Rough figures, taken from calculations and perturbed at random.

If you need the ΔE<sub>seg</sub> (bulk reference) for a-Ti<sub>0.50</sub>Si<sub>0.50</sub>/Si contact sample #18 with Si-site C in the film (site #12, neighbors 8 × Ti, 1 × Si), approximate r²SCAN (Ansatz, on VASP's structure, smearing ev: 0.3) gives about 0.21 eV.
Approximate hybrid DFT (HSE06) conduction band offset of InAs with respect to GaSb for the InAs/GaSb(001) interface: about -0.8 eV.
We consider the Ru<sub>2</sub>B<sub>3</sub> (10-10) (P6<sub>3</sub>/mmc)/PtF<sub>4</sub> (110) (Fdd2) interface (remark: this method failed a lab check: work of separation), for which the approximate r²SCAN+rVV10 interface separation energy is 3.14 J m-2.
For the fluorine interstitial at the interface between Al<sub>0.5</sub>Ga<sub>0.5</sub>As and the GaAs(001) substrate (1.56×10¹⁴ per cm²), the E<sub>seg</sub> (relative to bulk GaAs) expected from approximate DFT (r2SCAN) is about -0.9 eV.
If approximate r²SCAN+rVV10 is used for Cd (0001) on HfO<sub>2</sub> (210) (polar orthorhombic hafnia structure) (remark: this method failed a lab check: a work of adhesion's change between two substrates), the resulting work of interfacial separation per unit area is about 0.9 J m-2.
